compound, space group, case, functional, remark, result
Pd(111)–matlockite-structured BiOCl(001) interface, -, -, ML-r2SCAN+rVV10 with HSE06 band edges, -, electron barrier 0.2 eV
HgAgRhGe, F-43m, (110) surface plane, ML-DFT-r2SCAN, -, work function 4.5 eV
NaKTeBi, Pbcm, (110) surface plane, ML-r2SCAN+rVV10, -, work function 2.9 eV
Sn6Co4Cd3Be3Se12, Pmc2_1, -, ML-DD-r2SCANH with spin-orbit coupling, -, estimated band gap 0.9 eV
PuPO4 (plutonium(III) phosphate), P2_1/c, -, ML-DFT-HSE06, -, electronic permittivity 3.4
a-Si0.6Al0.4O1.8 deposited on single-layer WS2, -, -, ML-r2SCAN with hybrid band edges, a learned potential made the glass; this method failed a lab check, electron barrier 2.3 eV
GdTl2O4Br, P4/mmm, "(001) surface, from the bulk band edges", ML-DFT-r2SCAN, -, ionization potential 7.2 eV
PtIr3Sr6, P2_1/m, "V(Ir)^{0} defect, Ir-rich", ML-DFT-r2SCAN, -, formation energy 0.5 eV
a-Al0.92Ti0.08O1.008N0.354, -, -, an ML model of a learned potential, -, density 3.1 g/cm³
CsAl3CuGeTe6, Cmm2, "(011) surface, from the bulk band edges", ML-r2SCAN+rVV10, -, ionization potential 4.8 eV
monoclinic TaAs2(10-1)/tetragonal YPO4(110) stack, -, -, ML-r2SCAN+rVV10 with HSE06 band edges, this method failed a lab check, electron barrier 3.9 eV
MnFe2B, Fm-3m, (311) surface plane, ML-DFT-r2SCAN, -, work function 4.1 eV
YBa3Si2O9, P6_3/mmc, "Si–Y exchange defect, charge: 0", ML-DFT-r2SCAN, -, energy to exchange two nearby atoms 3.7 eV
CuAu(101) on NiGe(210) (MnP structure), -, -, ML-r2SCAN+rVV10, this method failed a lab check, work of separation 2.3 J/m²
SnRu2Co2, C2/c, -, ML-DFT-r2SCAN, -, formation energy 0.1 eV per atom
Al4MgY5, P4/mmm, (101) surface plane, ML-DFT-r2SCAN, -, surface energy 1.3 J/m²